Machine-learning estimates, not calculations

crystal; space group; case; method; remark; result
C; -; Se_C–V_C complex with charge -2, diamond-cubic; surrogate r2SCAN; -; activation energy for migration 8.58 eV
B1 MgO; -; single Mg atom replacing O in the first coordination shell of one B atom in place of a host Mg atom; surrogate HSE06; -; defect-pair binding energy for B_Mg(+1) + Mg_O(-2) → B_Mg–Mg_O(-1) 4.15 eV
monoclinic ZrO2; P21/c; single Cu atom replacing Zr and one Cr atom in an interstitial position side by side; ML-predicted HSE06; shallow levels aren't counted; -2/-3 level below the conduction band minimum 0.53 eV
HfSiO4; I41/amd; C atom occupying a Si site paired with Cu on the Si site; surrogate HSE06; shallow levels aren't counted; transition level above valence band (-1/-2) 2.35 eV
alpha-Al2O3; R-3c; F on O's site next to interstitial vanadium (V, which isn't a vacancy); surrogate HSE06; shallow levels aren't counted; transition level above valence band (+1/0) 6.3 eV
monoclinic HfO2; -; S on O's site next to Y on Hf's site; surrogate HSE06; shallow levels aren't counted; +3/+1 level relative to the VBM 1.7 eV
InGaZnO4; P2/m; first-neighbour pair formed by substitutional B on the In site and one Fe atom in an interstitial position, an ordered alloy; ML-predicted HSE06; -; binding energy of the pair in charge state +3 1.58 eV
4H-SiC; P63mc; Pd occupying one Si site in the first coordination shell of a single B atom replacing C; ML-predicted HSE06; -; binding energy (positive if they attract) (B_C(-1) + Pd_Si(0) → B_C–Pd_Si(-1)) 0.87 eV